These calculated values have been blurred a little, so none is exact.

Using approximate DFT (r2SCAN), we find that the solute–vacancy binding energy E_b (E_b > 0 for attraction) for Ru migration by the vacancy mechanism in Al (Fm-3m, fcc, on Al's site, paired with a vacancy of Al) is about 0.03 eV.
According to approximate DFT (r2SCAN), the segregation energy from bulk In0.5Ga0.5As for Ge in place of Al, Ga or In at the interface of In0.5Al0.5As on In0.5Ga0.5As(001) (0.72×10¹⁴ per cm²) equals about 0.06 eV.
The (-2/-1) level relative to the valence band maximum obtained with approximate DFT (r2SCAN) for Ga on Si's site next to Sn on Si's site in alpha-quartz SiO2 (P3221) (remark: some electrons of Ga_Si–Sn_Si(-2) may be the host's own) is about 6.24 eV.
Note on the K interstitial adjacent to a B dopant on a Si site in alpha-quartz O2Si: (0/+1) level relative to the valence band maximum with approximate PBE0 is about 2.33 eV.
In approximate hybrid DFT (HSE06), the pairing energy (energy released on pairing) for Fermi level at the host's own trapped hole's level associated with Hf on In's site next to W on In's site in bixbyite In2O3 (Ia-3) (remark: Hf_In–W_In(+4) may not be converged) is about -1.39 eV.
